Estimated by a model fitted to DFT

Calculations on the trigonal Ag₂F (10-10)/rhombohedral CuAlO₂ (01-12) interface with ML-predicted r2SCAN+rVV10 (remark: this method failed a lab check: work of separation) yield a work of separation of 1.3 J/m². With ML-predicted r2SCAN+rVV10, we obtain for the B2 TbMg (110)/antiperovskite Ti₃InN (100) interface a work of separation of 2.4 J/m². Calculations on Fd-3m LaRh2(110) on Cmcm SrSn(111) with ML-predicted r2SCAN+rVV10 yield a work of separation of 2.1 J/m². With ML-predicted r2SCAN+rVV10, we obtain for a La (001)/YPO₄ (100) (zircon structure) stack (remark: this method failed a lab check: a work of adhesion's change between two substrates) a work of separation of 1.1 J/m². Calculations on the tetragonal AlInAs₂ (100) [zincblende (110)]/rhombohedral KYS₂ (10-14) interface with ML-predicted r2SCAN+rVV10 yield a work of separation of 0.6 J/m². With ML-predicted r2SCAN+rVV10, we obtain for the hexagonal LaGa₂ (0001)/hexagonal LaZn₅ (0001) interface a work of separation of 2.4 J/m². Calculations on I4/mcm W5Si3(100) on I4/mmm In(001) with ML-predicted r2SCAN+rVV10 yield a work of separation of 2 J/m². With ML-predicted r2SCAN+rVV10, we obtain for the rock-salt InTe (111)/tetragonal SnO (001) interface (remark: this method failed a lab check: work of separation) a work of separation of 0.4 J/m². With ML-predicted r2SCAN+rVV10, we obtain for the hexagonal WN (0001)/trigonal GaPO₄ (10-10) interface (remark: this method failed a lab check: work of separation) a work of separation of 1.9 J/m². With ML-predicted r2SCAN+rVV10, we obtain for the cubic Nb₃Al₂C (110)/rhombohedral SrZrN₂ (10-14) interface (remark: this method failed a lab check: work of separation) a work of separation of 1.8 J/m². Calculations on I41/amd TiO2(101) on R-3m NaLuS2(0001) with ML-predicted r2SCAN+rVV10 yield a work of separation of 0.5 J/m². Calculations on the cubic SrTl (110)/zircon-type TbPO₄ (110) interface with ML-predicted r2SCAN+rVV10 (remark: this method failed a lab check: work of separation) yield a work of separation of 0.9 J/m².